Machine-learning estimates, not calculations

When cubic Ta(100) on a hexagonal ZnO(11-20) substrate is calculated with estimated r2SCAN+rVV10 (remark: this method failed a lab check: work of separation), the separation work is 3.07 J m-2.
We ran estimated r2SCAN+rVV10 on Fm-3m Pd(100) on Pnma Sr2Sn(100) (remark: this method failed a lab check: work of separation) and found that its separation work is 2.31 J m-2.
We ran estimated r2SCAN+rVV10 on cubic ScPd3(110) on an orthorhombic Hf3AlN(010) substrate and found that its separation work is 4.43 J m-2.
When rhombohedral Y2C(10-14) on a cubic ThN(100) substrate is calculated with estimated r2SCAN+rVV10, the separation work is 2.54 J m-2.
We ran estimated r2SCAN+rVV10 on orthorhombic YSi(001) on a tetragonal TiGa3(112) substrate and found that its separation work is 2.04 J m-2.
When cubic Ta(111) on a cubic Pd13Te3(111) substrate is calculated with estimated r2SCAN+rVV10, the separation work is 5.64 J m-2.
We ran estimated r2SCAN+rVV10 on tetragonal Sr2Nb5O9(001) on a SnSe(010) (Cmcm) substrate (remark: this method failed a lab check: work of separation) and found that its separation work is 1.01 J m-2.
When the Tl(0001)–Al-terminated Ti2AlC(0001) (211 MAX structure) interface is calculated with estimated r2SCAN+rVV10 (remark: this method has passed no lab check, and failed one on pairs that react), the ideal work of separation (W_sep) is 1.14 J m-2.
We ran estimated r2SCAN+rVV10 on tetragonal Hf2Si(211) on a cubic NbIr3(110) substrate and found that its separation work is 5.76 J m-2.
We ran estimated r2SCAN+rVV10 on cubic Pd(110) on a cubic LaMg(110) substrate and found that its separation work is 4.36 J m-2.
We ran estimated r2SCAN+rVV10 on orthorhombic Sr2Ta2O7(010) on an orthorhombic NdGaO3(100) substrate and found that its separation work is 1.29 J m-2.
When hexagonal HfB2(0001) on an orthorhombic Y3Ge5(010) substrate is calculated with estimated r2SCAN+rVV10, the separation work is 3.33 J m-2.
When trigonal SiTe2(0001) on a hexagonal Hf2S(10-12) substrate is calculated with estimated r2SCAN+rVV10, the separation work is 2.92 J m-2.
When the W(110)–RuB2(110) (ruthenium diboride structure) interface is calculated with estimated r2SCAN+rVV10 (remark: this method has passed no lab check, and failed one on pairs that react), the ideal work of separation (W_sep) is 5.23 J m-2.
We ran estimated r2SCAN+rVV10 on orthorhombic BiTi8O7(010) on a cubic Co2MnGe(110) substrate and found that its separation work is 2.5 J m-2.
We ran estimated r2SCAN+rVV10 on rhombohedral RbLuO2(0001) on a rhombohedral Sr3V2O8(0001) substrate and found that its separation work is 0.56 J m-2.
We ran estimated r2SCAN+rVV10 on tetragonal Si3Ge(210) [diamond structure (310)] on an orthorhombic BaI2(001) substrate and found that its separation work is 0.68 J m-2.
We ran estimated r2SCAN+rVV10 on orthorhombic YGe3(021) on a tetragonal HfSiS(001) substrate and found that its separation work is 0.49 J m-2.
We ran estimated r2SCAN+rVV10 on cubic NiSi2(111) on a trigonal Sc2C(0001) substrate and found that its separation work is 3.17 J m-2.
We ran estimated r2SCAN+rVV10 on tetragonal TaNi2(112) on a hexagonal Mg(0001) substrate and found that its separation work is 2.92 J m-2.
We ran estimated r2SCAN+rVV10 on hexagonal Zn(0001) on a cubic V3Si(100) substrate and found that its separation work is 2.96 J m-2.
When tetragonal BaTiO3(100) on a cubic Mg2Sn(110) substrate is calculated with estimated r2SCAN+rVV10, the separation work is 1.19 J m-2.
We ran estimated r2SCAN+rVV10 on hexagonal TaSi2(0001) on a monoclinic Te2O5(100) substrate (remark: this method failed a lab check: work of separation) and found that its separation work is 3.16 J m-2.
We ran estimated r2SCAN+rVV10 on cubic Cu(110) on a tetragonal V5Si3(110) substrate and found that its separation work is 3.64 J m-2.
When I4/mcm Zr2Ni(211) on I4/mmm Na4OI2(001) is calculated with estimated r2SCAN+rVV10 (remark: this method failed a lab check: work of separation), the separation work is 0.57 J m-2.
We ran estimated r2SCAN+rVV10 on tetragonal MoO2(100) on an orthorhombic KO(111) substrate (remark: this method failed a lab check: work of separation) and found that its separation work is 0.7 J m-2.
When Imma BaAg2(011) on Fm-3m DyH2(111) is calculated with estimated r2SCAN+rVV10, the separation work is 1.06 J m-2.
We ran estimated r2SCAN+rVV10 on P4/nmm InBi(001) on I4/mcm Ta5Si3(211) and found that its separation work is 2 J m-2.
We ran estimated r2SCAN+rVV10 on cubic YMg(110) on a tetragonal ThOTe(001) substrate (remark: this method failed a lab check: work of separation) and found that its separation work is 1.09 J m-2.
We ran estimated r2SCAN+rVV10 on P-31m CdAs2O6(10-10) on F-43m BP(100) and found that its separation work is 3.17 J m-2.
We ran estimated r2SCAN+rVV10 on monoclinic TiO(20-1) on a cubic HoRh(110) substrate and found that its separation work is 2.54 J m-2.
We ran estimated r2SCAN+rVV10 on cubic Cr(100) on a hexagonal Ru(10-10) substrate and found that its separation work is 4.41 J m-2.